crystalline Mo3ScC4 on amorphous ZrO2 was studied in ML-DFT-r2SCAN (remark: a learned potential made the glass), where its work of separation with slabs frozen at the interface geometry equals 2.6 J m-2.
Within ML-DFT-r2SCAN, a neutral O-site vacancy in Nb$_2$Sr$_2$O$_7$ [Fd$\bar{3}$m, No. 227] (O-rich limit) is found to have an energy of formation of 4.9 eV.
Within ML-DFT-r2SCAN, ScLi$_3$Cl$_6$ [P2$_1$/c, No. 14] is found to have a static dielectric constant κ of 12.
Sb$_2$As$_2$SeS [C2, No. 5] was studied in ML-r²SCAN and r²SCAN+rVV10, where its static dielectric constant κ equals 19.
Within ML-DFT-HSE06, the Na$_2$H$_2$B$_2$O$_5$(001) surface [Cmcm, No. 63] (from the bulk band edges) is found to have an ionisation energy of 6.6 eV.
Within ML-r²SCAN+rVV10, a Nb$_2$GaC (10$\bar{1}$0) [P6$_3$/mmc]/SiO$_2$ (01$\bar{1}$1) [P3$_2$21] junction (remark: this method failed a lab check) is found to have a work of separation (WoS) of 1.4 J m-2.
Within ML-DFT-r2SCAN, CrRb$_2$O$_4$ [Pnma, No. 62] (300 K) is found to have a lattice contribution to thermal conductivity in the isotopically pure limit of 0.6 W/mK.
InCuGeSe$_4$ [I$\bar{4}$, No. 82] was studied in ML-DFT-r2SCAN, where its compression modulus equals 36 GPa.
Within ML-r²SCAN+rVV10 with HSE06 band edges, a Bi-site vacancy in Bi$_2$Te$_3$ [C2/c, No. 15] (under the most favorable growth conditions for the defect) (remark: further charges may be stable) is found to have an E$_{form}$ (E$_F$ at midgap) of 0.9 eV.
GeCa$_2$O$_4$F$_2$ [Pnma, No. 62] was studied in ML-r²SCAN+U, where its hole eff. mass equals 7 m_0.
monolayer MoSe2 on Ni(111) was studied in ML-r²SCAN+rVV10 with HSE06 band edges (remark: this method failed a lab check), where its Schottky barrier Φ$_n$ equals 0.8 eV.
glassy GeSiSeS (atomic ratio Ge:Si:Se:S = 18:29:23:30) was studied in ML-r²SCAN+rVV10 (remark: a learned potential made the glass), where its gravimetric density equals 3.0 g/cm^3.